ML estimates for real and hypothetical materials (not calculations):

ML-HSE06 predicts that InAl4Sb4As (space group R3m) has a predicted band gap of 1.3 eV.
ML-HSE06 gives Ba5In2IrO4 (space group P63/mmc) a predicted band gap of 0.0 eV.
ML-HSE06 predicts that Cd3Sc2O6 (space group R-3c) has a predicted band gap of 3.3 eV.
ML-DD-r2SCANH predicts that VOI3 (space group R-3) has a predicted band gap of 1.0 eV.
ML-HSE06 gives ordered Sc0.8In0.2N (space group I4/m) a predicted band gap of 1.9 eV.
ML-HSE06 predicts that Pd2NiGa (space group R3m) has a predicted band gap of 0.0 eV.
ML-DD-r2SCANH with spin-orbit coupling gives VSiTeO (space group I212121) a predicted band gap of 0.6 eV.
ML-DD-r2SCANH with spin-orbit coupling predicts that Al3Bi3MoW2O18 (space group P31c) has a predicted band gap of 4.3 eV.
ML-HSE06 predicts that Li3SrGaO4 (space group P-1) has a predicted band gap of 5.5 eV.
ML-HSE06 gives Y4B2Se7S2 (space group P42/m) a predicted band gap of 2.0 eV.
ML-HSE06 gives Ge2Mo2O7 (space group Imma) a predicted band gap of 1.7 eV.
ML-HSE06 gives FeScSe3 (space group C2/m) a predicted band gap of 1.2 eV.
ML-HSE06+D3 gives AgScIr2S6 (space group P-31c) a predicted band gap of 1.1 eV.
ML-HSE06 gives HgB4O6F2 (space group P-1) a predicted band gap of 4.9 eV.
ML-HSE06 predicts that CsPaB2O6 (space group Pmn21) has a predicted band gap of 5.2 eV.
ML-HSE06 predicts that AcLa2ScMoO10 (space group P312) has a predicted band gap of 3.0 eV.
ML-HSE06 predicts that Ra2PdMoO6 (space group C2/m) has a predicted band gap of 2.7 eV.
ML-HSE06 predicts that BaIn2As2O7 (space group R32) has a predicted band gap of 4.5 eV.
ML-HSE06 predicts that LiZn7Ni8O16 (space group R-3m) has a predicted band gap of 0.0 eV.
ML-HSE06 gives Al20Ni10Te2Se3 (space group P63/mmc) a predicted band gap of 0.0 eV.
ML-HSE06 predicts that Er2Ru3O10(SeO3)2·H2O (space group P21/m) (remark: 4f levels left out) has a predicted band gap of 2.2 eV.
ML-HSE06 gives YNdRhIrO6 (space group P21) (remark: 4f levels left out) a predicted band gap of 2.4 eV.
ML-HSE06 gives Rb4As2O7 (space group C2/c) a predicted band gap of 5.2 eV.
ML-DD-RSH-CAM with spin-orbit coupling predicts that Mg2Hf3O8 (space group C2/m) has a predicted band gap of 7.4 eV.
ML-HSE06 predicts that Sr2Cu(BO3)2 (space group P-1) has a predicted band gap of 3.9 eV.
ML-HSE06 gives BNiCr2O4 (space group P-6m2) a predicted band gap of 0.5 eV.
ML-HSE06 gives Rb2BeIn2Te2As2 (space group P3m1) a predicted band gap of 1.1 eV.
ML-HSE06 gives CsY3In2Se6 (space group P-1) a predicted band gap of 1.9 eV.
ML-HSE06 predicts that BaNbSbO6 (space group C2/m) has a predicted band gap of 4.3 eV.
ML-HSE06 gives Na2Ga2Ag2HgCl12 (space group Pnnm) a predicted band gap of 3.2 eV.
ML-HSE06 gives CsMnHP3O10 (space group C2) a predicted band gap of 2.9 eV.
ML-HSE06 gives AgMnV2O7 (space group C2) a predicted band gap of 1.7 eV.